| crystal | theory | remark | CBO (Sm₂O₃ minus MoS₂) [eV] |
|---|---|---|---|
| Sm₂O₃ on top of 1L-MoS₂ | ML-r2SCAN with hybrid band edges | a learned potential made the glass; this method failed a lab check; 4f levels left out | 3.20 |